Surrogate-model predictions

CdTe, interstitial Sb (Sb_i) diffusion, +5 charge state; estimated r²SCAN; migration barrier: 1.58 eV
fluorite-type CaF2, interstitial Cr (Cr_i) diffusion, +3 charge state; ML-estimated r²SCAN; migration barrier: 2.39 eV
orthorhombic Si2N2O, interstitial Cu (Cu_i) diffusion, -1 charge state; ML-predicted r²SCAN; migration barrier: 0.42 eV
4H-SiC, interstitial Cd (Cd_i) diffusion, +2 charge state; ML-estimated r²SCAN; migration barrier: 1.49 eV
ZnSe, interstitial S (S_i) diffusion, -2 charge state; ML-r²SCAN; migration barrier: 1.14 eV
anatase TiO2, interstitial W (W_i) diffusion, +3 charge state; ML-estimated r²SCAN; migration barrier: 1.78 eV
tetragonal ZrO2, V_Zr-mediated Ag_Zr diffusion, -6 charge state; surrogate r²SCAN; migration barrier: 2.72 eV
monoclinic HfO2, interstitial Fe (Fe_i) diffusion, neutral; ML-r²SCAN; migration barrier: 2.28 eV
zircon-type ZrSiO4, interstitial Nb (Nb_i) diffusion, +2 charge state; estimated r²SCAN; migration barrier: 0.4 eV
zinc-blende ZnS, V_Zn-mediated Zr_Zn diffusion, -1 charge state; ML-estimated r²SCAN; migration barrier: 1.73 eV